ZrAg on AlGaN2(000-1) | ML-r2SCAN | specific interface energy γ_i 0.3 J/m^2
WB contact on ZnO (101̄0) | ML-r2SCAN | specific interface energy γ_i 2.1 J/m^2
IrTe₂ contact on Si (100) | ML-r2SCAN | specific interface energy γ_i 0.5 J/m^2
ScZn on AlGaN2(000-1) | ML-r2SCAN | specific interface energy γ_i -0.5 J/m^2
PtPb4 on InAlAs2(001) | ML-r2SCAN | specific interface energy γ_i 0.6 J/m^2
Zr₃Ir contact on AlP (110) | ML-r2SCAN | specific interface energy γ_i 0.0 J/m^2
Gd₃Si₅ contact on diamond (100) | ML-r2SCAN | specific interface energy γ_i 3.8 J/m^2
TaIr₃ contact on SiGe (100) | ML-r2SCAN | specific interface energy γ_i 0.6 J/m^2